Sr₀.₅Pb₀.₅ZrO₃–K₀.₅Na₀.₅Ta₀.₇₅Nb₀.₂₅O₃ heterointerface, coherently strained to (001)-oriented SrTiO₃
functional: an ML model of a dielectric-dependent hybrid + spin-orbit coupling
remark: this method failed a lab check
valence band offset of Sr₀.₅Pb₀.₅ZrO₃ with respect to K₀.₅Na₀.₅Ta₀.₇₅Nb₀.₂₅O₃: 1.22 eV

triclinic MoFe₂LiP₂O₁₁ in P1
functional: ML-r2SCAN+U
estimated E_gap: 1.24 eV

Ba2MgB2S6 in C2/m
functional: ML-DFT (r2SCAN)
remark: without LO-TO splitting
highest optical phonon frequency at Γ: 826 cm-1

Os in P63/mmc, dilute Ga solute
functional: ML-DFT (r2SCAN)
E_sol relative to the pure solute element: 0.92 eV

orthorhombic AlAg₃Ca₃ in Cmcm, (100) face
functional: ML-DFT (r2SCAN)
work function: 2.90 eV

film of TaPd₂ on GaN (0001̄)
functional: ML-r2SCAN with HSE06 band edges
remark: this method failed a lab check
Schottky barrier height for electrons: 1.20 eV

orthorhombic SnTi₃O₈ in C222
functional: ML-DFT (r2SCAN)
static dielectric constant: 31.7

orthorhombic BiEu₂SrN₃ in Cmmm
functional: ML-DFT (r2SCAN)
formation enthalpy: -0.86 eV per atom

Te in Pt at 550 K
functional: ML-DFT (r2SCAN)
ΔG_seg (bulk → GB): -0.77 eV

monoclinic Bi₂Pt₂Cs in C2/m, V_Pt migration, path: the easiest
functional: ML-r2SCAN on a learned potential's paths
activation barrier for hopping: 1.29 eV

rhombohedral Ho₁₀K₁₅I₁₈Br₂₇ in R3̄c
functional: ML-r2SCAN+rVV10
remark: without LO-TO splitting
highest optical phonon frequency at Γ: 202 cm-1

cubic Pu₃BeK₄O₁₂ in Im3̄m
functional: ML-hybrid DFT (HSE06)
estimated E_gap: 1.97 eV

tetragonal Nb₂Pm₃N₆ in I4/mmm
functional: ML-DFT (r2SCAN)
ωp: 2.92 eV

hexagonal Zn₉Fe₂Ca in P6/mmm
functional: ML-DFT (r2SCAN)
electron-phonon resistivity at 300 K: 50 μΩ cm

orthorhombic zirconium nickel stannide (ZrNiSn) in Pnma, (100) face
functional: ML-DFT (r2SCAN)
work function: 3.11 eV

monoclinic magnesium titanium trioxide (MgTiO₃) in C2/c, C_O defect
functional: ML-hybrid DFT (HSE06)
remark: further charges may be stable
ε(−/0) − Ev: 3.18 eV